Machine-learning estimates, not calculations

crystal	space group	system	functional	remark	ε(3+/2+) − Ev [eV]
monoclinic HfO2	P21/c	Ta on Hf's site next to interstitial Co	ML-predicted HSE06	shallow levels aren't counted	2.47